These calculated values have been blurred a little, so none is exact

zinc-blende InP [F-43m], Be on In's site next to P on In's site
functional: approximate HSE06 hybrid DFT
binding energy (positive if they attract) (Be_In(-1) + P_In(0) → Be_In–P_In(-1)): -0.02 eV

monoclinic HfO2, magnesium incorporated on the hafnium sublattice neighboring scandium incorporated on the hafnium sublattice
functional: approximate HSE06 hybrid DFT
remark: the host may rearrange around Mg_Hf(+1)
binding energy (positive if they attract) (Mg_Hf(+1) + Sc_Hf(-1) → Mg_Hf–Sc_Hf(0)): 0.97 eV

GaN, aluminum incorporated on the gallium sublattice neighboring carbon incorporated on the nitrogen sublattice
functional: approximate HSE06 hybrid DFT
binding energy (positive if they attract) (Fermi level at mid-gap): -0.23 eV

Si, substitutional arsenic dopant neighboring an interstitial carbon atom
functional: approximate HSE06 hybrid DFT
binding energy (positive if they attract) (As_Si(+1) + C_i(-1) + e⁻ → As_Si–C_i(-1)): 0.69 eV

AlN, scandium incorporated on the aluminum sublattice neighboring an aluminum-site vacancy
functional: approximate HSE06 hybrid DFT
remark: Sc_Al–v_Al can rearrange into a lower defect; v_Al can rearrange into a lower defect
binding energy (positive if they attract) (Fermi level at mid-gap): 0.02 eV

InGaZnO4 [P2/m], Hf on In's site next to Zn on Ga's site, an ordered alloy
functional: approximate HSE06 hybrid DFT
binding energy (positive if they attract) (Hf_In(+1) + Zn_Ga(-1) → Hf_In–Zn_Ga(0)): 0.34 eV

hexagonal La2O3, yttrium incorporated on the lanthanum sublattice neighboring an oxygen-site vacancy
functional: approximate HSE06 hybrid DFT
binding energy (positive if they attract) (Y_La(0) + v_O(0) → Y_La–v_O(0)): 0.47 eV

baddeleyite (ZrO2), strontium incorporated on the zirconium sublattice neighboring titanium incorporated on the zirconium sublattice
functional: approximate HSE06 hybrid DFT
binding energy (positive if they attract) (Sr_Zr(-2) + Ti_Zr(0) → Sr_Zr–Ti_Zr(-2)): 1.25 eV